Estimates, from a fitted model

For each compound: ML-estimated volume per atom [Å³]; ML-estimated shear modulus [GPa]; ML-estimated heat of formation [eV/atom]
CaC$_{0.1}$Ga$_{0.9}$ is 25.1 27.4 -0.46
CrWK$_{2}$Cl$_{2}$O$_{12}$ is 15.53 10.7 -1.09
K2SiH3Se4F is 22.1 7.6 -1.01
CaGeHPd (P4/nmm) is 16.59 34.4 -0.67
Nb-Al-Fe compound Nb$_{2}$AlFe is 15.57 83 -0.25
Cs$_{4}$HgSe$_{3.9}$Te$_{0.1}$HO$_{0.5}$ is 35.3 6.9 -0.97
Ta-Bi-Pt compound TaBi$_{2}$Pt$_{2}$ is 21.6 33.9 -0.36
Ni$_{3}$V$_{6}$BH$_{4}$SeN$_{2}$ (P$\bar{1}$) is 9.23 95 -0.58
V$_{5}$H$_{22}$Ti$_{12}$O$_{14}$ is 8.03 66 -1.48
CuAs$_{2}$O$_{6}$ is 10.15 68 -1.29
RbLi6FeCuCl11 is 20.9 11.0 -1.77
hafnium cobalt arsenide (HfCo$_{4}$As$_{2}$) is 13.09 72 -0.49
MgSb2S4 is 24.1 14.9 -0.67
strontium nitride (Sr$_{3}$N$_{8}$) is 15.62 23.4 -0.33
Cr3SnC is 12.45 81 -0.06
RbEu(MoO4)2 is 15.98 25.3 -2.53
Rb6HfZr3Te9Se2 is 35.7 13.3 -1.25
Nb$_{4}$DySbO$_{14}$ is 12.72 66 -2.81
potassium antimonide (K$_{2}$Sb) is 39.4 7.7 -0.54
ZrCd$_{3}$Si$_{2}$O$_{9}$ is 12.33 52 -2.57
K$_{3}$Ge$_{4}$B$_{4}$Pd$_{11}$ is 15.87 39.0 -0.39
Tl$_{3}$Nb$_{2}$Sb$_{3}$Te$_{8}$Se$_{9}$ is 29.4 14.3 -0.34
LuFe3Pb2O8 is 12.79 52 -1.95
CaNb2O3(AsO4)2 is 13.52 46.2 -2.38